Approximate values from a learned model for known or invented materials:

Formula, Symmetry, Functional, Remark, Result
orthorhombic Cu₃PtZr₄, No. 25, ML-r2SCAN, -, E_f -0.4 eV/atom
Y₀.₅Si₀.₄₈Ti₀.₀₂O₁.₇₅ glass, -, ML-r2SCAN, a learned potential made the glass, estimated E_gap (incl. tail states) 4.1 eV
(4 1 1) cubic Be₁₂CaCd₃Te₁₆ surface, No. 217, ML-r2SCAN, -, surface energy 0.5 J/m2
LaPd5 on AlGaAs2(001), -, ML-r2SCAN with HSE06 band edges, this method failed a lab check, n-SBH 1.0 eV